Machine-learning estimates, not calculations

| Crystal | Space group | System | Method | Remark | Result |
|---|---|---|---|---|---|
| wurtzite GaN | P63mc | Be_Ga-N_i pair | estimated HSE06 | - | fixed-charge binding energy (q = 0) 1.59 eV |
| monoclinic gallium oxide | - | substitutional Zn impurity at the Ga site neighboring a vanadium interstitial | ML-predicted HSE06 | shallow levels aren't counted | transition level above valence band (+2/+1) 2.48 eV |
| HfZrO4 | Pc | 1NN complex of substitutional N on the O site with Mg on the Zr sublattice, an ordered alloy | ML-estimated HSE06 | shallow levels aren't counted | transition level above valence band (+1/0) 2.3 eV |
| monoclinic ZrO2 | - | H_i-Ni_i complex | ML-predicted HSE06 | shallow levels aren't counted | ε(+1/-1) − E_V 3.94 eV |